{"formula": "N₆H₄B₂O₄", "sg": "Pbca, orthorhombic", "xc": "ML-r²SCAN", "r2SCAN gap without SOC [eV]": 4.3}
{"formula": "AlSiS₃", "sg": "P2₁/c, monoclinic", "xc": "ML-r²SCAN", "pressure derivative of the band gap [meV/GPa]": -72}
{"formula": "Sr₂Mn₄SnAs₃", "sg": "P4̄m2, tetragonal", "xc": "ML-r²SCAN", "C_abs/V of a small sphere in water (400–700 nm) [μm²/μm³]": 14}
{"formula": "NiIrSn2P4", "sg": "P21/m", "xc": "ML-r2SCAN+rVV10", "cohesive energy (E_coh) [eV atom⁻¹]": 4.5}
{"formula": "R-3m Tl2O(0001) on Fm-3m ScN(100)", "xc": "ML-r2SCAN+rVV10 with HSE06 band edges", "band offset CBM(film) − CBM(substrate) [eV]": -0.6}
{"formula": "La₃Y₃Fe₃Sn₃₁", "sg": "R3m, rhombohedral", "xc": "ML-r²SCAN", "reflectance at the dip minimum [%]": 62}
{"formula": "SrMnOF₄", "sg": "Pbcm, orthorhombic", "xc": "ML-r2SCAN+U and HSE06", "ΣI_IR [km/mol]": 2759}
{"formula": "Pr₂Pd₁₂P₇", "sg": "P6̄, hexagonal", "xc": "ML-r²SCAN", "remark": "probably metallic, and in good metals electrons carry most of the heat", "theoretical minimum κL [W/(m K)]": 0.83}